These calculated values have been blurred a little, so none is exact.

Approximate PBE0 predicts the binding energy of the complex (Ca$_{\mathrm{Al}}^{2+}$ + Ga$_{\mathrm{Al}}^{0}$ → (Ca$_{\mathrm{Al}}$-Ga$_{\mathrm{Al}}$)$^{2+}$, positive if bound) for Ca on Al's site next to Ga on Al's site in alpha-Al2O3 (R-3c) to be 0.56 eV.
For N on O's site next to a vacancy of O in α-quartz GeO2 (P3121) (remark: N_O–v_O(+1) has rearranged away from the named sites), the approximate r2SCAN meta-GGA binding energy of the complex (N$_{\mathrm{O}}^{0}$ + V$_{\mathrm{O}}^{1+}$ → (N$_{\mathrm{O}}$-V$_{\mathrm{O}}$)$^{1+}$, positive if bound) is about 2.7 eV.
The table lists the approximate r2SCAN meta-GGA binding energy of the complex (La$_{\mathrm{Hf}}^{1-}$ + Ta$_{\mathrm{Hf}}^{2-}$ → (La$_{\mathrm{Hf}}$-Ta$_{\mathrm{Hf}}$)$^{3-}$, positive if bound) for the La$_{\mathrm{Hf}}$–Ta$_{\mathrm{Hf}}$ complex in HfZrO$_{4}$ (Pc, #7, chemically ordered alloy) (remark: some electrons of La_Hf–Ta_Hf(-3) may be the host's own) as 0.36 eV.
For a system consisting of the Zr$_{\mathrm{La}}$–V$_{\mathrm{La}}$ complex in hexagonal La$_{2}$O$_{3}$ (remark: the host may rearrange around Zr_La–v_La(0); the host may rearrange around v_La(-1)), the approximate r2SCAN meta-GGA binding energy of the complex (Zr$_{\mathrm{La}}^{1+}$ + V$_{\mathrm{La}}^{1-}$ → (Zr$_{\mathrm{La}}$-V$_{\mathrm{La}}$)$^{0}$, positive if bound) is about 0.99 eV.
With the approximate r2SCAN meta-GGA functional, the binding energy of the complex (In$_{\mathrm{Ga}}^{0}$ + N$_{\mathrm{As}}^{0}$ → (In$_{\mathrm{Ga}}$-N$_{\mathrm{As}}$)$^{0}$, positive if bound) for the In$_{\mathrm{Ga}}$–N$_{\mathrm{As}}$ complex in cubic GaAs works out to about 0.12 eV.
Turning to the La$_{\mathrm{Hf}}$–W$_{\mathrm{Hf}}$ complex in m-HfO$_{2}$ (remark: some electrons of La_Hf–W_Hf(-4) may be the host's own; some electrons of W_Hf(-3) may be the host's own), the approximate HSE06 hybrid DFT binding energy of the complex (E$_{F}$ at the CBM, positive if bound) amounts to -0.36 eV.
In this work, the binding energy of the complex (S$_{\mathrm{O}}^{1+}$ + S$_{\mathrm{O}}^{1+}$ → (S$_{\mathrm{O}}$-S$_{\mathrm{O}}$)$^{2+}$, positive if bound) for the S$_{\mathrm{O}}$–S$_{\mathrm{O}}$ complex in alpha-quartz SiO$_{2}$ at the approximate r2SCAN meta-GGA level is 0.7 eV.
In the approximate PBE0 description of the Al$_{\mathrm{Si}}$–Ti$_{\mathrm{Hf}}$ complex in HfSiO$_{4}$ (I4$_{1}$/amd, #141), the binding energy of the complex (Al$_{\mathrm{Si}}^{1-}$ + Ti$_{\mathrm{Hf}}^{1-}$ → (Al$_{\mathrm{Si}}$-Ti$_{\mathrm{Hf}}$)$^{2-}$, positive if bound) is about -0.82 eV.
